Estimates for ideal, clean interfaces

With ML-predicted r²SCAN+rVV10, we obtain for C2/m Pt3Si(11-1) on P-3m1 BaMg2Bi2(0001) (remark: this method failed a lab check: work of separation) a work of separation of 1.97 J/m².
Calculations on P-3m1 ThCu2P2(0001) on R-3m RbDyO2(10-14) with ML-predicted r²SCAN+rVV10 yield a work of separation of 0.87 J/m².
Calculations on a film of ruthenium dioxide (100) [P4_2/mnm] on vanadium(110) [Im-3m] with ML-predicted r²SCAN+rVV10 yield a work of separation of 6.3 J/m².
Calculations on the Zr-terminated zirconium tin carbide (0001)/scandium(0001) interface with ML-predicted r²SCAN+rVV10 (remark: this method has passed no lab check, and failed one on pairs that react) yield a work of separation of 3.03 J/m².
With ML-predicted r²SCAN+rVV10, we obtain for F-43m GaAs(110) on Fm-3m CdO(100) a work of separation of 0.68 J/m².
Calculations on P4/mmm BaNb7O9(001) on Fm-3m Li2S(111) with ML-predicted r²SCAN+rVV10 (remark: this method failed a lab check: work of separation) yield a work of separation of 0.72 J/m².
With ML-predicted r²SCAN+rVV10, we obtain for the rhenium trioxide (110)/calcium(001) interface (remark: this method has passed no lab check, and failed one on pairs that react) a work of separation of 2.75 J/m².
Calculations on a film of diiridium phosphide (110) [Fm-3m] on zirconium monogermanide (001) [Pnma] with ML-predicted r²SCAN+rVV10 yield a work of separation of 3.18 J/m².
With ML-predicted r²SCAN+rVV10, we obtain for a film of lead titanate (100) [P4mm] on arsenic telluride (100) [C2/m] a work of separation of 0.27 J/m².
With ML-predicted r²SCAN+rVV10, we obtain for Fm-3m Co2MnSi(111) on F-43m GaAs(110) (remark: this method failed a lab check: work of separation) a work of separation of 2.5 J/m².
With ML-predicted r²SCAN+rVV10, we obtain for a film of pentamolybdenum trisilicide (110) [I4/mcm] on barium chloride (100) [Pnma] (remark: this method failed a lab check: work of separation) a work of separation of 0.82 J/m².
Calculations on a film of Gd3NbO7(010) [Cmcm] on silver oxide (100) [Pn-3m] with ML-predicted r²SCAN+rVV10 yield a work of separation of 1.65 J/m².
With ML-predicted r²SCAN+rVV10, we obtain for a film of yttrium diboride (10-10) [P6/mmm] on thulium(10-10) [P6_3/mmc] a work of separation of 4.13 J/m².
With ML-predicted r²SCAN+rVV10, we obtain for a film of tantalum arsenide (103) [I4_1md] on antimony selenide (101) [Pnma] (remark: this method failed a lab check: work of separation) a work of separation of 0.58 J/m².
With ML-predicted r²SCAN+rVV10, we obtain for a film of zirconium triselenide (001) [P2_1/m] on silicon disulfide (010) [Ibam] a work of separation of 0.21 J/m².
With ML-predicted r²SCAN+rVV10, we obtain for a film of iron monosilicide (100) [P2_13] on CuScS2(11-20) [P3m1] a work of separation of 2.04 J/m².
Calculations on a film of ScPt(110) [Pm-3m] on ScPd3(100) [Pm-3m] with ML-predicted r²SCAN+rVV10 yield a work of separation of 3.3 J/m².
With ML-predicted r²SCAN+rVV10, we obtain for P42/mnm RuO2(110) on F-43m CdTe(100) (remark: this method failed a lab check: work of separation) a work of separation of 0.86 J/m².
With ML-predicted r²SCAN+rVV10, we obtain for a film of potassium chloride (110) [Fm-3m] on BaSiN2(010) [Cmce] a work of separation of 0.38 J/m².
With ML-predicted r²SCAN+rVV10, we obtain for a film of scandium trialuminide (110) [Pm-3m] on dimolybdenum nitride (001) [I4_1/amd] a work of separation of 3.33 J/m².
With ML-predicted r²SCAN+rVV10, we obtain for a film of zinc selenide (111)A [F-43m] on indium monoselenide (0001) [R3m] a work of separation of 0.34 J/m².
With ML-predicted r²SCAN+rVV10, we obtain for a film of LuPd(100) [Pm-3m] on YPt3(111) [Pm-3m] a work of separation of 3.83 J/m².
With ML-predicted r²SCAN+rVV10, we obtain for Fm-3m PtIn2(111) on Cmcm Nb2B3(010) a work of separation of 2.67 J/m².
Calculations on P-3m1 Pr2O3(0001) on I4/mmm Bi2O2Te(101) with ML-predicted r²SCAN+rVV10 yield a work of separation of 0.69 J/m².
With ML-predicted r²SCAN+rVV10, we obtain for a film of silicon diselenide (110) [Ibam] on barium titanate (100) [P4mm] a work of separation of 0.34 J/m².
With ML-predicted r²SCAN+rVV10, we obtain for P63/mmc V2GaC(0001) on Pm-3m LaMg(100) a work of separation of 2.74 J/m².
With ML-predicted r²SCAN+rVV10, we obtain for C2/m Ni3Sn4(001) on P63/mmc Zr(10-11) a work of separation of 3.35 J/m².
Calculations on a film of barium titanate (100) [P4mm] on cesium auride (110) [Pm-3m] with ML-predicted r²SCAN+rVV10 yield a work of separation of 0.78 J/m².
Calculations on Pm-3m SrTiO3(100) on F-43m GaSb(100) with ML-predicted r²SCAN+rVV10 yield a work of separation of 0.87 J/m².
Calculations on a film of Ga2AsP(112) [P-4m2] [zincblende (110)] on AlGaAs2(112) [P-4m2] [zincblende (110)] with ML-predicted r²SCAN+rVV10 yield a work of separation of 1.89 J/m².
With ML-predicted r²SCAN+rVV10, we obtain for a film of niobium(110) [Im-3m] on Cu3Al(100) [Pmmn] a work of separation of 3.83 J/m².
Calculations on a film of tantalum triselenide (10-2) [P2_1/m] on NdGa2(0001) [P6/mmm] with ML-predicted r²SCAN+rVV10 yield a work of separation of 1.99 J/m².